At the ML-r²SCAN+rVV10 shifted to the HSE06 gap level, C4H8Br2SrN8 (space group P21/c) shows a theoretical maximum power conversion efficiency of a 0.5 μm thick solar cell from direct absorption of 0 %.
According to ML-r²SCAN+rVV10 shifted to the HSE06 gap, orthorhombic Ag3Gd2RbTe5 (space group No. 63) has a theoretical maximum power conversion efficiency of a 0.5 μm thick solar cell from direct absorption of 21 %.
According to ML-r²SCAN+rVV10 shifted to the HSE06 gap, monoclinic AuAgC4Se4O12F12 (space group No. 15) has a theoretical maximum power conversion efficiency of a 0.5 μm thick solar cell from direct absorption of 14 %.
At the ML-r²SCAN+rVV10 shifted to the HSE06 gap level, cubic LaCa3Sb3 (space group No. 198) shows a theoretical maximum power conversion efficiency of a 0.5 μm thick solar cell from direct absorption of 28 %.